# ML estimates for possibly hypothetical materials (not simulated directly)

When hexagonal Mn3YB2 (P6/mmm, hexagonal) is calculated with ML-r2SCAN, the ε″(633 nm) is 17.

When orthorhombic In16Pt9Sr2 (Immm, orthorhombic) is calculated with ML-r2SCAN, the ε″(633 nm) is 17.

We ran ML-r2SCAN on tetragonal RhNi2Sb (P4/mmm, tetragonal) and found that its ε″(633 nm) is 33.

We ran ML-r2SCAN on tetragonal AlTiPt2 (P4/mmm, tetragonal) and found that its ε″(633 nm) is 19.

When tetragonal Pt3NiZr2Si4 (P-4m2, tetragonal) is calculated with ML-r2SCAN, the ε″(633 nm) is 20.

We ran ML-r2SCAN on orthorhombic ZrSi6SnRh2 (Pmmm, orthorhombic) and found that its ε″(633 nm) is 24.

We ran ML-r2SCAN on cubic MnReNbTa (F-43m, cubic) and found that its ε″(633 nm) is 39.

We ran ML-r2SCAN on orthorhombic Ag4Ni2CaSr (Amm2, orthorhombic) and found that its ε″(633 nm) is 15.

We ran ML-r2SCAN on tetragonal Ni4HfCaSi4 (P4/mmm, tetragonal) and found that its ε″(633 nm) is 11.

We ran ML-r2SCAN on trigonal CuInZnHf5Sb5 (P-3m1, trigonal) and found that its ε″(633 nm) is 18.

When cubic Al2MgYb (Fm-3m, cubic) is calculated with ML-r2SCAN, the ε″(633 nm) is 25.

When Mn2Zn3Cd3Cu2 (P-62m) is calculated with ML-r2SCAN, the ε″(633 nm) is 21.